Formula, Space group, Method, Result
GdIr5Te (0001) surface, "R-3, #148", ML-r²SCAN, work function 4.13 eV
HfZr3Ir4SnSb3, "P-43m, #215", ML-r²SCAN, bulk modulus 160 GPa